Predictions of a model fitted to DFT for materials that may not exist.

Within ML-r²SCAN+rVV10 shifted to the HSE06 gap, rhombohedral Fe(H2AsO2)3 (R-3, No. 148) is found to have a real part of the refractive index at 589 nm with the electric field perpendicular to c of 1.85. tetragonal Ca2ScCu3Sn4 (P-4m2, No. 115) was studied in ML-r²SCAN, where its localised surface plasmon Q factor (−ε1/ε2) for 633 nm light equals 0.07. Within ML-r²SCAN, orthorhombic Zr6CrRu5 (Immm, No. 71) is found to have a reflectance at a wavelength of 650 nm of 55.6 %. Within ML-r²SCAN, orthorhombic ZrNb2Mo2 (Cmcm, No. 63) is found to have a √⟨v_F²⟩ of 4.82 ×10⁵ m/s. orthorhombic BeCoVS4 (Imma, No. 74) was studied in ML-r²SCAN, where its g(EF) equals 0.295 per eV per atom. Within ML-r²SCAN+rVV10, monoclinic Ni3Sn4 (001) on tetragonal TiAlN2 (110) [rock salt (100)], fit 3 is found to have a work function of Ni3Sn4 minus that of TiAlN2 of 1.91 eV. Within ML-r²SCAN, tetragonal Sr3Tm9Ga2 (I-4, No. 82) is found to have an imaginary permittivity ε″ at 633 nm of 17.7. tetragonal Y4BiSe3 (I4/mmm, No. 139) was studied in ML-r²SCAN+rVV10, where its minimum unscreened plasma frequency equals 4.18 eV.